Rough figures, taken from calculations and perturbed at random.

The predicted complex binding energy (neutral defects, positive = bound) for F incorporated on the O sublattice paired with a vacancy on the O sublattice in θ-alumina (No. 12), using approximate HSE06, is 0.47 eV.
Checked the approximate r²SCAN+rVV10 unrelaxed work of separation W<sub>sep</sub> for monolayer WSi2N4 on Pd(111) and got about 0.26 J/m2.
Here the energy barrier for migration along [0 0 1] for Ca interstitial migration in orthorhombic disilicon dinitride oxide (q=+2) is given by approximate HSE06 as about 0.8 eV.
Going by approximate r²SCAN (VASP, relaxed), the segregation energy ΔE<sub>seg</sub> vs. bulk for the S-doped a-Ti<sub>0.50</sub>Ge<sub>0.50</sub>/Ge contact (sample 1, dopant on Ge site 1 in plane 5, with 4 Ge neighbors) should be -0.1 eV.
We consider Fm-3m ZrO2(110) on P-4m2 CdZnTe2(112) [zincblende (110)], for which the approximate r²SCAN+rVV10 with HSE06 band edges conduction-band edge of ZrO<sub>2</sub> above that of CdZnTe<sub>2</sub> is about 0.11 eV.
For In incorporated on the Hf sublattice paired with the F interstitial in baddeleyite-type hafnium oxide (remark: In_Hf–F_i(0) can rearrange into a lower defect; the host may rearrange around In_Hf–F_i(0); In_Hf–F_i can rearrange into a lower defect), the metastable charge-state transition level (0/−1) under the CBM expected from approximate HSE06 is 3.8 eV.
When the In<sub>0.5</sub>Ga<sub>0.5</sub>As/InP(001) heterojunction is treated with approximate HSE06, the valence-band edge of In<sub>0.5</sub>Ga<sub>0.5</sub>As above that of InP is about 0.39 eV.
The approximate r²SCAN+rVV10 with HSE06 band edges conduction-band edge of PtTeS above that of WSTe for the PtTeS/WSTe vdW heterojunction (remark: unreliable, as it has next to no gap) is about -0.94 eV.
At the approximate r²SCAN level, the free energy of grain boundary segregation for silver in titanium at 750 K is about -0.35 eV.
